- a-Hf-Al-Mg-O-N (cation ratio Hf:Al:Mg = 59:29:12, N/(N+O) = 0.42): ML-r²SCAN with HSE06's shift (remark: a learned potential made the glass; this method failed a lab check) estimated Tauc gap 3.66 eV
- Ge [P6$_{3}$/mmc, no. 194], Ta in dilute solid solution: ML-r2SCAN heat of solution from its element 1.86 eV
- TiSb2 on β-Ga2O3(100): ML-r²SCAN with HSE06 band edges (remark: this method failed a lab check) electron barrier 0.34 eV
- Si (100) with a Ti$_{3}$Rh$_{5}$ overlayer, with interfacial In: ML-r²SCAN with HSE06 band edges (remark: this method failed a lab check) electron barrier 0.59 eV